Machine-learning estimates, not calculations

estimated r2SCAN+rVV10 gives a Ni(001) coating on WB(110) (remark: this method has passed no lab check, and failed one on pairs that react) a work of separation (WoS) of 4.32 J/m^2. estimated r2SCAN+rVV10 gives Pbam Pb3O4(110) on P21/c NdPO4(010) a work of interfacial separation of 0.53 J/m^2. estimated r2SCAN+rVV10 gives Pb(001) on Sr-ended SrSnO3(010) (orthorhombic perovskite structure) (remark: this method failed a lab check: a work of adhesion's change between two substrates) a work of separation (WoS) of 0.48 J/m^2. estimated r2SCAN+rVV10 predicts that I4/m Nb5Te4(100) on Fddd Sc2Te3(001) (remark: this method failed a lab check: work of separation) has a work of interfacial separation of 0.26 J/m^2. estimated r2SCAN+rVV10 gives Pnnm Pd2B(110) on Pm-3m KMgH3(110) (remark: this method failed a lab check: work of separation) a work of interfacial separation of 1.44 J/m^2. estimated r2SCAN+rVV10 gives I4/mcm Nb5Si3(101) on Fm-3m TiC(100) a work of interfacial separation of 2.83 J/m^2. estimated r2SCAN+rVV10 gives R-3c LaCuO3(11-20) on R-3m SrCN2(01-12) (remark: this method failed a lab check: work of separation) a work of interfacial separation of 1.06 J/m^2. estimated r2SCAN+rVV10 gives P21/m Ta2Se3(10-1) on R-3m CdCl2(0001) (remark: this method failed a lab check: work of separation) a work of interfacial separation of 0.25 J/m^2. estimated r2SCAN+rVV10 predicts that Fddd Sc2Te3(001) on P4mm PbTiO3(100) has a work of interfacial separation of 0.92 J/m^2. estimated r2SCAN+rVV10 gives Fm-3m Pb(100) on Cmcm ScGe(001) a work of interfacial separation of 1.13 J/m^2. estimated r2SCAN+rVV10 predicts that Pnnm FeAs2(010) on I4/mmm K2HgO2(110) has a work of interfacial separation of 0.42 J/m^2. estimated r2SCAN+rVV10 gives P63/mmc Er(10-10) on Im-3m Ta(110) a work of interfacial separation of 3.28 J/m^2. estimated r2SCAN+rVV10 predicts that Pnma ZrPtGe(100) on F-43m InSb(110) (remark: this method failed a lab check: work of separation) has a work of interfacial separation of 2.13 J/m^2. estimated r2SCAN+rVV10 predicts that P63/mmc Pt2Si3(0001) on Pnma PdGe(111) has a work of interfacial separation of 2.44 J/m^2. estimated r2SCAN+rVV10 gives a Mg(0001) coating on Si2N2O(010) (remark: this method failed its lab check) a work of separation (WoS) of 1.73 J/m^2. estimated r2SCAN+rVV10 gives Pnma ZrPtGe(101) on Fm-3m TbAs(100) a work of interfacial separation of 1.84 J/m^2.